Machine-learning estimates, not calculations

compound	method	remark	result
cubic Ir(111)/tetragonal LaOF(100)	estimated r²SCAN+rVV10	this method failed a lab check: work of separation	work of separation per unit area 1.09 J/m^2
InSe(0001) (P63/mmc)/monoclinic YTaO4(010)	estimated r²SCAN+rVV10	-	work of separation per unit area 0.32 J/m^2
Cr(110) bonded to W-terminated W2B(001)	estimated r²SCAN+rVV10	this method has passed no lab check, and failed one on pairs that react	interface separation energy 5.58 J/m^2
Im-3m Fe(100) on I4/m Ti4O5(001)	estimated r²SCAN+rVV10	-	work of separation per unit area 3.16 J/m^2
tetragonal Co2B(101)/orthorhombic SiS2(110)	estimated r²SCAN+rVV10	this method failed a lab check: work of separation	work of separation per unit area 0.8 J/m^2
hexagonal Cd(10-10)/cubic ZrO2(111)	estimated r²SCAN+rVV10	this method failed a lab check: work of separation	work of separation per unit area 0.54 J/m^2
cubic TiN(100)/orthorhombic SrSn(010)	estimated r²SCAN+rVV10	-	work of separation per unit area 0.72 J/m^2
bcc Nb(110)/hexagonal Yb3Si5(10-11)	estimated r²SCAN+rVV10	-	work of separation per unit area 3.1 J/m^2
tetragonal Pd4Se(100)/tetragonal PdHg(101)	estimated r²SCAN+rVV10	-	work of separation per unit area 2.75 J/m^2
hexagonal NiAs(10-11)/hexagonal CdS(10-10)	estimated r²SCAN+rVV10	this method failed a lab check: work of separation	work of separation per unit area 1.04 J/m^2
Sr(001) bonded to rutile-type GeO2(101)	estimated r²SCAN+rVV10	this method failed a lab check: a work of adhesion's change between two substrates	interface separation energy 3.25 J/m^2
Pnma Ru2Si(001) on Fm-3m TiC(100)	estimated r²SCAN+rVV10	-	work of separation per unit area 3.02 J/m^2
monoclinic MgGeO3(11-1)/antifluorite Na2O(111)	estimated r²SCAN+rVV10	-	work of separation per unit area 1.26 J/m^2
I4/mcm Co2B(110) on P63/mmc Lu(0001)	estimated r²SCAN+rVV10	-	work of separation per unit area 4.55 J/m^2
monoclinic MoO2(10-1)/orthorhombic Pd7Se4(010)	estimated r²SCAN+rVV10	-	work of separation per unit area 0.94 J/m^2
δ-NbN(100)/cubic NbO(100)	estimated r²SCAN+rVV10	-	work of separation per unit area 4.2 J/m^2
trigonal Ti2O(10-10)/SiO2(101) (P41212)	estimated r²SCAN+rVV10	this method failed a lab check: work of separation	work of separation per unit area 3.37 J/m^2
orthorhombic BeSiN2(010)/trigonal GeO2(01-11)	estimated r²SCAN+rVV10	-	work of separation per unit area 1.69 J/m^2
trigonal CaMg2As2(10-11)/ilmenite-type CaSnO3(01-12)	estimated r²SCAN+rVV10	-	work of separation per unit area 1.15 J/m^2
P63/mmc Hf(10-10) on I41/a ZrGeO4(001)	estimated r²SCAN+rVV10	this method failed a lab check: work of separation	work of separation per unit area 3.48 J/m^2
Ima2 Ba2In2O5(100) on Pnma GeS(100)	estimated r²SCAN+rVV10	-	work of separation per unit area 1.09 J/m^2
Al(001) bonded to ZnF2(100)	estimated r²SCAN+rVV10	this method has passed no lab check, and failed one on pairs that react	interface separation energy 1.18 J/m^2
C15 LuIr2(100)/cubic BAs(110)	estimated r²SCAN+rVV10	this method failed a lab check: work of separation	work of separation per unit area 2.62 J/m^2
Pnma Nb2C(100) on Pnnm In4Se3(100)	estimated r²SCAN+rVV10	this method failed a lab check: work of separation	work of separation per unit area 2.53 J/m^2